These calculated values have been blurred a little, so none is exact.

The table lists the approximate HSE06 + SOC valence band offset of In₀.₈₁₂₅Ga₀.₁₈₇₅As with respect to Al₀.₃₇₅Ga₀.₆₂₅As₀.₁₈₇₅Sb₀.₈₁₂₅ for the InGaAs (In fraction 0.8125)/Al₀.₃₇₅Ga₀.₆₂₅As₀.₁₈₇₅Sb₀.₈₁₂₅ heterojunction grown on InAs(110) as about -0.5 eV.
In the case of MgS/Al0.1875Ga0.8125As on GaAs(110), the valence band offset of MgS with respect to Al₀.₁₈₇₅Ga₀.₈₁₂₅As from approximate HSE06 + SOC is about -2.4 eV.
Modelling GaP0.1875Sb0.8125/InAs on GaP0.1875Sb0.8125(110) with approximate HSE06 + SOC, one finds that the valence band offset of GaP₀.₁₈₇₅Sb₀.₈₁₂₅ with respect to InAs is about 0.3 eV.
Evaluating the valence band offset of Al₀.₀₆₂₅Ga₀.₉₃₇₅N with respect to In₀.₂₅Al₀.₆₂₅Ga₀.₁₂₅N for the AlGaN (Al fraction 0.0625)/In₀.₂₅Al₀.₆₂₅Ga₀.₁₂₅N heterojunction grown on GaN(0001) (remark: this method failed a lab check: barrier for holes) with approximate HSE06 + SOC gives 0.16 eV.
The valence band offset of Al₀.₃₇₅Ga₀.₆₂₅Sb with respect to Al₀.₆₂₅Ga₀.₃₇₅Sb that approximate HSE06 + SOC assigns to the AlGaSb (Al fraction 0.375)/AlGaSb (Al fraction 0.625) heterojunction grown on Al₀.₃₇₅Ga₀.₆₂₅Sb(001) is 0.2 eV.
Q: What is the approximate HSE06 + SOC valence band offset of Ge with respect to Hg₀.₃₁₂₅Zn₀.₆₈₇₅S for Ge/Hg0.3125Zn0.6875S on GaAs(110)? A: 1.60 eV.
Next is KTaO3/Ba0.5Pb0.5Zr0.5Ge0.5O3 on Ba0.5Pb0.5Zr0.5Ge0.5O3(001), where approximate dielectric-dependent hybrid + SOC puts the valence band offset of KTaO₃ with respect to Ba₀.₅Pb₀.₅Zr₀.₅Ge₀.₅O₃ at -0.45 eV.
The approximate HSE06 + SOC number for the valence band offset of Hg₀.₆₂₅Mg₀.₃₇₅Se₀.₈₇₅Te₀.₁₂₅ with respect to Cd₀.₁₈₇₅Mg₀.₈₁₂₅Se₀.₇₅Te₀.₂₅ of the Hg₀.₆₂₅Mg₀.₃₇₅Se₀.₈₇₅Te₀.₁₂₅/Cd₀.₁₈₇₅Mg₀.₈₁₂₅Se₀.₇₅Te₀.₂₅ heterojunction grown on Zn₀.₈₇₅Mg₀.₁₂₅Te(001) is 0.5 eV.
Applied to ZnS0.8125Te0.1875/Zn0.6875Mg0.3125S on Hg0.25Zn0.75S(001), approximate HSE06 + SOC gives the valence band offset of ZnS₀.₈₁₂₅Te₀.₁₈₇₅ with respect to Zn₀.₆₈₇₅Mg₀.₃₁₂₅S as about 1.1 eV.
The valence band offset of GaAs with respect to In₀.₃₁₂₅Al₀.₆₈₇₅As₀.₄₃₇₅P₀.₅₆₂₅ obtained with approximate HSE06 + SOC for the gallium arsenide/In₀.₃₁₂₅Al₀.₆₈₇₅As₀.₄₃₇₅P₀.₅₆₂₅ heterojunction grown on GaAs(001) is about 0.47 eV.
Within the approximate dielectric-dependent hybrid + SOC approximation, the valence band offset of β-Al₀.₅Ga₁.₅O₃ with respect to β-Al₀.₂₅In₀.₂₅Ga₁.₅O₃ for β-Al0.5Ga1.5O3/β-Al0.25In0.25Ga1.5O3 on β-Ga2O3(−201) (remark: this method failed a lab check: barrier for holes) takes the value about 0.00 eV.
